To the reader: each result here is what a machine-learned model estimates the named functional would give, not a calculation or measurement. Some random noise has been added.

Question: For one Br atom in place of a host N atom with the Cr-on-Al substitution as its nearest neighbour in wurtzite AlN (remark: all defects neutral), what is the pairwise binding energy in ML-predicted HSE06? Answer: 1.4 eV.
This section concerns fluorite CeO2 containing substitutional Na on the Ce site and an extra vanadium atom between lattice sites as nearest neighbours, whose association energy (energy released on pairing, with all species neutral) in ML-predicted HSE06 is 4.6 eV.
Modelling SrTiO3 (I4/mcm) containing one Hf atom in place of a host Ti atom and a single Sb atom replacing O as nearest neighbours with ML-predicted HSE06, one finds that the neutral-pair binding energy is about -0.3 eV.
Note that the ML-predicted HSE06 defect-pair binding energy (all species neutral, positive for attraction) for the 1NN complex of a single Cr interstitial with an interstitial Ag atom in ZnTe (F-43m) is about 0.65 eV.
We report the ML-predicted HSE06 neutral binding energy (referenced to the two isolated neutral defects, positive if pairing is favoured) for an extra Ta atom on the monolayer directly beside the C_Se substitutional defect in monolayer WSe2 as 1.7 eV.
The binding energy (neutral pair relative to its separate neutral parts, positive if bound) for the Ca-on-Cd substitution paired with a single W interstitial at nearest-neighbour distance in zinc-blende CdTe, according to ML-predicted HSE06, is 1.0 eV.
Applied to the first-neighbour pair formed by a single Mn interstitial and vanadium on the Y sublattice in Y2O3 (remark: all defects neutral), ML-predicted HSE06 gives the pairwise binding energy as 2.81 eV.
ML-predicted HSE06 predicts the defect-pair binding energy (all species neutral, positive for attraction) for the nearest-neighbour configuration of the Li adatom and the Cu-on-Te substitution in monolayer MoTe2 to be 0.9 eV.
Density functional theory with ML-predicted HSE06 puts the pair binding strength (energy by which the neutral pair lies below its separate neutral constituents) for Li on the Zr sublattice paired with an empty Si lattice site at nearest-neighbour distance in zircon, ZrSiO4 at 4.97 eV.
Note that the ML-predicted HSE06 pair binding strength (energy by which the neutral pair lies below its separate neutral constituents) for the Fe_i defect in the first coordination shell of one As atom in place of a host S atom in WS2 (P63/mmc) is 1.2 eV.
In the ML-predicted HSE06 description of interstitial Hf and C at a site normally held by P in adjacent positions in the zinc-blende InP lattice, the binding energy (drop in energy from two distant neutral defects to one neutral pair) is 2.08 eV.
System: a single W atom replacing N and Pd on the Si sublattice side by side in Si2N2O (Cmc21); functional: ML-predicted HSE06; neutral-pair binding energy: 5.0 eV.
